Approximate values: calculated results with some random noise added.

If you need the valence offset (film less substrate) for Ia-3d Gd3Ga5O12 (110) with a F-43m InP (110) overlayer (remark: 4f levels left out), approximate r2SCAN+rVV10 with HSE06 band edges gives about 1.91 eV.
Going by approximate hybrid DFT (HSE06), the migration barrier (in all three dimensions) for diffusion of interstitial tin in corundum alumina (net charge +4) (remark: 1 of the search's elastic bands or relaxations gave no result, which could hide a lower path; In r2SCAN a form with the displaced host atom further from the guest, or the host further rearranged, lies up to 0.4 eV below the lowest compact form) should be about 3.74 eV.
The segregation energy per defect that approximate r2SCAN (Ansatz, on a learned potential's structure, mesh ang: 32) assigns to a Ru (20-21) grain boundary with interstitial S at site 1 and substitutional N at the loose site is about -0.97 eV.
For the binding energy (positive if they attract) (Fermi level at mid-gap) for P(Si)-Cl(C) in 4H-silicon carbide, the approximate hybrid DFT (HSE06) value is 0.16 eV.
As for an IrTe2 contact to 1L WSSe (Se side down), the unrelaxed work of separation with approximate r2SCAN+rVV10 comes out at about 0.02 J/m².
Method: approximate hybrid DFT (HSE06); property: transition level above valence band (+1/-1); structure: H(i)-V(O) in monoclinic hafnium oxide (remark: the atom fills the vacancy); value: about 5.9 eV.
For P on Si's site next to Y on Zr's site in ZrSiO4 (I41/amd), the binding energy (positive if they attract) (between neutral defects) at the approximate hybrid DFT (HSE06) level of theory is 6.17 eV.
In the case of a substitutional Bi impurity (As or P site) at the In0.5Al0.5As/InP(001) interface (areal density 0.72 × 10¹⁴ cm⁻²), the segregation energy (from the interior of InP) from approximate DFT (r2SCAN) is about -0.10 eV.
Approximate hybrid DFT (HSE06) puts the binding energy (positive if they attract) (between neutral defects) for F(i)-P(C) in 4H-silicon carbide (P6_3mc, no. 186) at 3.6 eV.
For reference, the approximate hybrid DFT (HSE06) binding energy (positive if they attract) (between neutral defects) for N(P)-Mg(Ga) in 3C-gallium phosphide is 0.51 eV.
For interfacial H_i in Si0.75Ge0.25/Si(001) (areal density 1.69 × 10¹⁴ cm⁻²) (remark: the alloy is an ordered stand-in), the partition energy (inside Si0.75Ge0.25 less inside Si) at the approximate DFT (r2SCAN) level of theory is -0.1 eV.
The short answer is that the approximate DFT (r2SCAN) upper bound on the migration barrier (in all three dimensions) for diffusion of interstitial potassium in 4H-silicon carbide (singly positive) (remark: r2SCAN's barrier changed by -0.42 eV from the smaller supercell to the larger, so it may not be converged in the cell's size; At the highest saddle the closed shell isn't the lowest electronic state) is 2.79 eV.
For reference, the approximate DFT (r2SCAN) lowest energy found relative to the nearest pair (charge +3, 4.56 Å apart) for Si(Zn)-Al(Zn) in wurtzite zinc oxide is about -0.46 eV.
